Approximate values: calculated results with some random noise added.

Approximate r2SCAN+rVV10 with HSE06 band edges | the ScOBr/In2Se3-tet vdW heterojunction | CBO (top layer − the bottom layer) | 0.89 eV
We consider Mn hopping between interstitial positions in diamond-cubic carbon (1+ charge state), for which the approximate HSE06 hybrid DFT 3D migration energy barrier Em is 1.9 eV.
Modelling N hopping between interstitial positions in bulk 2H-tungsten diselenide (1- charge state) with approximate r2SCAN meta-GGA, one finds that the migration barrier within the (0 0 1) plane is 2.19 eV.
For a system consisting of Ti migration by the interstitial mechanism in Y2O3 (Ia-3, bixbyite, charge +4) (remark: r2SCAN's barrier changed by -0.51 eV from the smaller supercell to the larger, so it may not be converged in the cell's size), the approximate r2SCAN meta-GGA 3D migration energy barrier Em is 2.37 eV.
Approximate PBE0 association energy (Zr_Ga• + Va_O•• ⇌ (Zr_Ga-Va_O)•••, positive means attraction) for Zr on Ga's site next to a vacancy of O in beta-Ga2O3 (C2/m) (remark: Zr_Ga–v_O(+3) has rearranged away from the named sites): about -0.81 eV.
For the ΔSBH for electrons for Se for Si in plane 4 (site 1, with 1 Ge and 3 Si as neighbours) at a contact of amorphous Ti0.50(Si,Ge)0.50 on Si0.5Ge0.5, sample 2, the approximate r2SCAN (VASP, relaxed) value is -0.5 eV.
Approximate r2SCAN+rVV10 with HSE06 band edges | Fm-3m MnSe(100) on Fd-3m Si(100) | CBO (film − the substrate) | 1.0 eV
Going by approximate r2SCAN+rVV10 with HSE06 band edges, the VBO (film − the substrate) for a rhombohedral GeTe(112̄0)/SiC(110) [F4̄3m] junction should be 0.84 eV.
Here the CBO (top layer − the bottom layer) for the W₀.₅Mo₀.₅S₂/ZrS₂ vdW heterojunction is given by approximate r2SCAN+rVV10 with HSE06 band edges as about 0.74 eV.
Entry for BiITe on In2Se3-tet: approximate r2SCAN+rVV10 with HSE06 band edges CBO (top layer − the bottom layer) = -0.46 eV.
The entry for W at the In position complexed with N at the O position in bixbyite indium(III) oxide (remark: the host may rearrange around N_O–W_In(+5); N_O–W_In(+5) may not be converged) records the approximate r2SCAN meta-GGA association energy (N_O•• + W_In••• ⇌ (N_O-W_In)•••••, positive means attraction) as about -1.79 eV.
Approximate r2SCAN+rVV10 with HSE06 band edges puts the Ec − EF at the interface for the Al(001)/BeO(101̄0) interface at about 4.3 eV.
The short answer is that the approximate r2SCAN meta-GGA energy change on moving the impurity from the main interface site to a substitutional site in the first silicon atomic layer for Mg in place of Ge or Si at the interface of Si0.75Ge0.25 on Si(110) (1.19×10¹⁴ per cm²) (remark: another sort of site lies lower; the alloy is an ordered stand-in) is about 0.06 eV.
If you need the donor ionization energy (0/+) for P on Si's site next to interstitial Ni in diamond cubic Si (Fd-3m), approximate HSE06 hybrid DFT gives -0.5 eV.
The approximate HSE06 hybrid DFT value of the metastable charge-state transition level (0/+) referenced to the VBM for Si at the Y position complexed with Al at the Y position in C-type yttria is 4.81 eV.
For reference, the approximate r2SCAN meta-GGA Em (3D, upper bound) for F hopping between interstitial positions in 4H-silicon carbide (1- charge state) is 4.32 eV.
For the In2Se3-tet/MgPSe₃ vdW heterojunction, approximate r2SCAN+rVV10 with HSE06 band edges gives the CBO (top layer − the bottom layer) as about -0.27 eV.
The charge-state transition level (3-/-) referenced to the VBM obtained with approximate PBE0 for Ca on Zr's site next to interstitial H in monoclinic ZrO2 (P21/c) is about 5.33 eV.
